Machine-learning estimates, not calculations

SrHg(100) [Pm-3m] on La4Ti3O12(10-14) [R-3] was studied in ML-r2SCAN+rVV10 (remark: this method failed a lab check: work of separation), where its interface separation energy equals 1 J/m2. Within ML-r2SCAN+rVV10, Mg(0001) [P63/mmc] on YGe(111) [Cmcm] is found to have an interface separation energy of 1.3 J/m2. Zr3Te(110) [I-4] on InGaN2(010) [Pmc21] [wurtzite (10-10)] was studied in ML-r2SCAN+rVV10 (remark: this method failed a lab check: work of separation), where its interface separation energy equals 3.6 J/m2. Within ML-r2SCAN+rVV10, NbN(10-10) [P-6m2] on CuPN2(110) [I-42d] (remark: this method failed a lab check: work of separation) is found to have an interface separation energy of 0.8 J/m2. Within ML-r2SCAN+rVV10, Ru5Si3(110) [Pbam] on AuZn(111) [Pm-3m] is found to have an interface separation energy of 3.1 J/m2. Pm-3m TbZn(110) on I4/mmm In(110) was studied in ML-r2SCAN+rVV10, where its interface separation energy equals 1.8 J/m2. Within ML-r2SCAN+rVV10, I4/mmm SrGa4(103) on Fm-3m TiC(100) is found to have an interface separation energy of 1.6 J/m2. the Si2N2O(010)/Os(0001) interface was studied in ML-r2SCAN+rVV10 (remark: this method failed its lab check), where its work of interfacial separation per unit area equals 2.5 J/m2. Ca(111) on HfSi2(111) (C49 structure) was studied in ML-r2SCAN+rVV10 (remark: this method has passed no lab check, and failed one on pairs that react), where its work of interfacial separation per unit area equals 2.3 J/m2. Within ML-r2SCAN+rVV10, ScRh3(111) [Pm-3m] on BiOCl(001) [P4/nmm] (remark: this method failed a lab check: work of separation) is found to have an interface separation energy of 0.8 J/m2. Within ML-r2SCAN+rVV10, the BiOCl(001)/Be(0001) interface (remark: this method failed a lab check: a work of adhesion's change between two substrates) is found to have a work of interfacial separation per unit area of 0.2 J/m2. YH2(111) [Fm-3m] on Ni3Si(111) [Pm-3m] was studied in ML-r2SCAN+rVV10, where its interface separation energy equals 2.5 J/m2. Within ML-r2SCAN+rVV10, Na(111) [Im-3m] on Pd2B(101) [Pnnm] is found to have an interface separation energy of 1.8 J/m2. Within ML-r2SCAN+rVV10, Ni3P(110) [I-4] on PrMg2(110) [Fd-3m] is found to have an interface separation energy of 2.8 J/m2. Within ML-r2SCAN+rVV10, Cu(110) [Fm-3m] on Ba3In2O6(001) [I4/mmm] (remark: this method failed a lab check: work of separation) is found to have an interface separation energy of 1.2 J/m2. Cmcm NbB(001) on Fm-3m MgO(100) was studied in ML-r2SCAN+rVV10 (remark: this method failed a lab check: work of separation), where its interface separation energy equals 1.5 J/m2.